Machine-learning estimates (not simulated directly):

ML-r2SCAN+rVV10 run on AgMg(110) on top of tetragonal zirconia-structured ZrO₂(101) (remark: this method failed a lab check) finished: work of separation = 0.96 J/m²
ML-r2SCAN+rVV10 run on AgMg(110) on LaScO3(010) (orthorhombic perovskite structure) (remark: this method failed a lab check) finished: work of separation = 1.56 J/m²
ML-r2SCAN+rVV10 run on Fe(110) on top of KBr(001) (remark: this method failed a lab check) finished: work of separation = 0.50 J/m²
ML-r2SCAN+rVV10 run on CoAl(110) on top of CdF₂(110) (remark: this method failed a lab check) finished: work of separation = 1.47 J/m²
ML-r2SCAN+rVV10 run on Re(0001) on top of BeO(10−10) (remark: this method failed a lab check) finished: work of separation = 0.88 J/m²
ML-r2SCAN+rVV10 run on Sr(111) on top of MgAl₂O₄(001) (remark: this method failed a lab check) finished: work of separation = 0.58 J/m²
ML-r2SCAN+rVV10 run on Ag(001) on InTaO4(010) (wolframite structure) (remark: this method failed a lab check) finished: work of separation = 1.02 J/m²
ML-r2SCAN+rVV10 run on Ru(0001) on top of Mo₂C(110) (remark: this method failed a lab check) finished: work of separation = 4.70 J/m²
ML-r2SCAN+rVV10 run on Bi(0001) on top of MgB-terminated MgB₂(10−14) (remark: this method failed a lab check) finished: work of separation = 0.88 J/m²
ML-r2SCAN+rVV10 run on Cr(110) on top of RuO₂(110) (remark: this method failed a lab check) finished: work of separation = 3.93 J/m²
ML-r2SCAN+rVV10 run on La(111) on top of anatase-structured TiO₂(001) (remark: this method failed a lab check) finished: work of separation = 2.50 J/m²
ML-r2SCAN+rVV10 run on Zn(0001) on top of Hf-terminated SrHfO₃(010) (remark: this method failed a lab check) finished: work of separation = 0.80 J/m²
ML-r2SCAN+rVV10 run on Cu(111) on top of rutile-structured TiO₂(101) (remark: this method failed a lab check) finished: work of separation = 1.00 J/m²
ML-r2SCAN+rVV10 run on Nb(110) on top of MgGa₂O₄(001) (remark: this method failed a lab check) finished: work of separation = 1.55 J/m²
ML-r2SCAN+rVV10 run on Sb(0001) on top of B-terminated ZrB₂(0001) (remark: this method failed a lab check) finished: work of separation = 1.60 J/m²
ML-r2SCAN+rVV10 run on Au(111) on SrF2(111) (fluorite structure) (remark: this method failed a lab check) finished: work of separation = 0.43 J/m²
ML-r2SCAN+rVV10 run on AgMg(110) on top of N-terminated MoN(11−20) (remark: this method failed a lab check) finished: work of separation = 1.45 J/m²
ML-r2SCAN+rVV10 run on Ni(111) on top of WSi₂(110) (remark: this method failed a lab check) finished: work of separation = 4.63 J/m²
ML-r2SCAN+rVV10 run on Pb(111) on Pd2Si(11−21) (Fe2P structure) (remark: this method failed a lab check) finished: work of separation = 1.60 J/m²
ML-r2SCAN+rVV10 run on CuZn(110) on top of Si₂N₂O(010) (remark: this method failed a lab check) finished: work of separation = 1.70 J/m²
ML-r2SCAN+rVV10 run on Zn(0001) on top of WC-terminated W₂C(110) (remark: this method failed a lab check) finished: work of separation = 2.66 J/m²
ML-r2SCAN+rVV10 run on RuAl(110) on top of PtSi(011) (remark: this method failed a lab check) finished: work of separation = 3.26 J/m²
ML-r2SCAN+rVV10 run on Cu₃Au(111) on top of SrMoO₄(001) (remark: this method failed a lab check) finished: work of separation = 0.56 J/m²
ML-r2SCAN+rVV10 run on Ni(111) on top of W₂C(111) (remark: this method failed a lab check) finished: work of separation = 3.96 J/m²
ML-r2SCAN+rVV10 run on Mg(0001) on top of MgTiO₃(10−14) (remark: this method failed a lab check) finished: work of separation = 0.94 J/m²
ML-r2SCAN+rVV10 run on Hf(0001) on top of C54-structured TiSi₂(010) (remark: this method failed a lab check) finished: work of separation = 3.95 J/m²
ML-r2SCAN+rVV10 run on Pt(111) on top of KCl(001) (remark: this method failed a lab check) finished: work of separation = 0.50 J/m²
ML-r2SCAN+rVV10 run on AgMg(110) on top of Ta-terminated Ta₂N(10−11) (remark: this method failed a lab check) finished: work of separation = 3.02 J/m²
ML-r2SCAN+rVV10 run on In(101) on top of YF₃(001) (remark: this method failed a lab check) finished: work of separation = 0.44 J/m²
ML-r2SCAN+rVV10 run on CoAl(110) on top of Ta₂O₅(100) (remark: this method failed a lab check) finished: work of separation = 1.17 J/m²
ML-r2SCAN+rVV10 run on CuZn(110) on YPO4(100) (zircon structure) (remark: this method failed a lab check) finished: work of separation = 0.65 J/m²
ML-r2SCAN+rVV10 run on Ca(001) on top of MgF₂(101) (remark: this method failed a lab check) finished: work of separation = 0.71 J/m²